A fitted model's guesses for real and hypothetical materials

La11Se8N8(001) slab (No. 81); ML-BEEF-vdW, on RPBE's structures; E_ads of CO (BEEF-vdW) -0.85 eV
Fe on ZnO(0001); ML-r2SCAN; specific interfacial energy 3.45 J m-2
1L α-In2Se3 (octahedral In down)/Ni(111) interface; ML-r²SCAN+rVV10 with HSE06 band edges (remark: this method failed a lab check); φBn -0.32 eV
amorphous Si32Ge31B30P7 oxide; ML-r²SCAN with HSE06's shift (remark: a learned potential made the glass; this method failed a lab check); predicted Tauc bandgap Eg 5.96 eV
ZrZn30Pd10Rh2 (No. 123); ML-r²SCAN, quasi-harmonic to first order; mean linear thermal expansion coefficient at 300 K from r2SCAN 15.6 ppm/°C
H-terminated diamond(100) contacted by NbSn2; ML-r2SCAN; specific interfacial energy 1.08 J m-2
Li2Ga2SiSe6 (P1); ML-r2SCAN; r2SCAN high-frequency relative permittivity 5.42
Li2BaSe2 (No. 139), N_{Se}; ML-HSE06 (remark: further charges may be stable); (0/-1) charge transition level above the VBM 1.36 eV
Zn4Te3S (No. 31); ML-HSEsol; εs 9.5
BaZn2O3 (No. 71); ML-r²SCAN+rVV10; formation energy per atom -2.10 eV atom⁻¹
Ta2W2O11 (No. 12); ML-r2SCAN; predicted E_gap 2.50 eV
InGaAs2(001) [zincblende (100)]/Si(111) junction; ML-r²SCAN+rVV10 with HSE06 band edges; Ev(film) - Ev(substrate) 0.16 eV
In3Ag3As2Se9 (P21/m); ML-r²SCAN+rVV10 (remark: without LO-TO splitting); top zone-centre optical mode 241 1/cm
La3CeCo8Ge4N4(001) slab (No. 2); ML-r2SCAN; surface formation energy 1.26 J m-2
Pd2Zn2(TeO6)(BO3)2 (C2); ML-HSE06; predicted E_gap 2.77 eV
GaN(000-1) contacted by Ni3Si; ML-r2SCAN; specific interfacial energy 1.87 J m-2